Machine-learning estimates for possibly hypothetical materials (not simulated directly):

ML-r2SCAN+rVV10 with HSE06 band edges run on I-43m Li3NbO4(110) on R-3m RbLaO2(10-14) finished: valence offset (film less substrate) = -1.34 eV
ML-hybrid DFT (HSE06) run on non-crystalline Mg–Si–Ta–O (15.2 at.% Mg, 13.7 at.% Si, 8.1 at.% Ta and 63 at.% O) (remark: a learned potential made the glass) finished: predicted gap with tail states = 5.19 eV
ML-DFT (r2SCAN) run on amorphous ZrO₂ with an Ir₃Ta overlayer, with 7 interfacial O atoms per nm² (remark: a learned potential made the glass; this method failed a lab check) finished: effective work function = 5.16 eV
ML-DFT (r2SCAN) run on BaMgO₂ (Pnma), T = 300 K finished: isotopically pure lattice thermal conductivity = 4.9 W/(m K)
ML-r2SCAN with HSE06's shift run on non-crystalline Y–Si–O (30.3 at.% Y, 8.1 at.% Si and 61.6 at.% O) (remark: a learned potential made the glass; this method failed a lab check) finished: predicted Tauc gap = 5.62 eV
ML-r2SCAN+rVV10 with HSE06 band edges run on I4/mmm Bi2O2Te(112) on P63/mmc MoTe2(0001) finished: valence offset (film less substrate) = 0.59 eV
ML-r2SCAN+U and HSE06 run on Ba₂Nd₂Fe₅Te₆O₂₄ (Immm) finished: static permittivity = 21.5
ML-DFT (r2SCAN) run on non-crystalline Al–Hf–Si–O (20.2 at.% Al, 9.9 at.% Hf, 6.6 at.% Si and 63.3 at.% O) (remark: a learned potential made the glass) finished: static dielectric constant = 10.1
ML-r2SCAN+rVV10 run on KRb2ScTe2S (Pm), at 300 K finished: isotopically pure lattice thermal conductivity = 0.52 W/(m K)
ML-r2SCAN+rVV10 run on TlCuMgHfTe₄ (I-4) finished: bulk modulus = 29.6 GPa
ML-r2SCAN+rVV10 with HSE06 band edges run on MoSi₂ (110) on top of SrCaGe (100) (remark: this method failed a lab check) finished: electron barrier = 0.54 eV
ML-r2SCAN+rVV10 run on CsY₂Ag₂P₃Se₁₀ (Cmcm) finished: bulk modulus = 26.8 GPa
ML-r2SCAN+rVV10 with HSE06 band edges run on AgCl (100)/6H SiC (10-10) interface finished: valence offset (film less substrate) = -0.19 eV
ML-RPBE run on Rh₁₃Pt₃(122) slab (Amm2) finished: adsorption energy of H by RPBE = -0.48 eV
ML-DFT (r2SCAN) run on Ru3O (P63/mmc), (0001) surface finished: work function = 5.67 eV
ML-DD-RSH-CAM run on SrLiTeF (P4/nmm), Te vacancy (V_Te) (remark: further charges may be stable) finished: transition level above valence band (0/-1) = 3.78 eV
ML-DFT (r2SCAN) run on SrLa₂Ga₂ (P4/mbm) finished: bulk modulus = 40.7 GPa
ML-DFT (r2SCAN) run on SrNb₂Ga₂Sn₂O₁₃ (I4/m), T = 300 K finished: isotopically pure lattice thermal conductivity = 3.03 W/(m K)
ML-r2SCAN+rVV10 run on amorphous Si64P29Al7 oxide (remark: a learned potential made the glass) finished: density = 2.31 g/cm³
ML-r2SCAN+rVV10 with HSE06 band edges run on GaF₃ (01-12)/trigonal La₂O₃ (0001) interface, lattice match 2 finished: valence offset (film less substrate) = -4.90 eV
ML-DFT (r2SCAN) run on non-crystalline La–Si–O (23 at.% La, 14.1 at.% Si and 62.8 at.% O) (remark: a learned potential made the glass) finished: predicted gap with tail states = 4.40 eV
ML-DD-r2SCANH with spin-orbit coupling run on Cd₂Be₂TeSe₃ (C2) finished: predicted band gap = 2.85 eV
ML-r2SCAN with HSE06 band edges run on Mg₄P₆O₁₉ (P-1), Mg interstitial (Mgᵢ), at the chemical potential limit most favorable to the defect (remark: further charges may be stable) finished: formation energy with Fermi level in mid gap = 2.88 eV
ML-r2SCAN+rVV10 run on non-crystalline Si–Nb–Al–O (13.2 at.% Si, 12.9 at.% Nb, 6.1 at.% Al and 67.8 at.% O) (remark: a learned potential made the glass) finished: density = 3.17 g/cm³
ML-r2SCAN+rVV10 run on LiI (110) on top of KI (100) (remark: this method failed a lab check) finished: work of separation = 0.24 J/m²
ML-DFT (r2SCAN) run on InZrF₅ (C2/c) finished: hole mass = 1.93 m_e
ML-HSE06 + SOC run on junction between In₀.₃₁₂₅Al₀.₆₈₇₅As₀.₉₃₇₅P₀.₀₆₂₅ and AlAs grown on AlAs₀.₄₃₇₅Sb₀.₅₆₂₅(001) (remark: this method failed a lab check) finished: hole barrier from the first layer into the second = 0.07 eV
ML-DFT (r2SCAN) run on non-crystalline GeSe (atomic ratio Ge:Se = 3:97) (remark: a learned potential made the glass) finished: static dielectric constant = 8.1
ML-r2SCAN with HSE06 band edges run on ZnS (P6₃mc), Co dopant on a Zn site (Co_Zn), at the chemical potential limit most favorable to the defect (remark: further charges may be stable) finished: formation energy with Fermi level in mid gap = 0.08 eV
ML-r2SCAN+rVV10 run on Re₃Se₄Cl bilayer (remark: this method failed a lab check) finished: work of separation = 0.339 J/m²
ML-DFT (r2SCAN) run on Y₆Ni₂Rh (Immm), neutral Ni vacancy (V_Ni), nickel chemical potential at its upper limit finished: defect formation energy = 1.02 eV
ML-r2SCAN+rVV10 run on NaMg₂InTe₄ (Pmn2₁) finished: mean electron mass = 0.277 m_e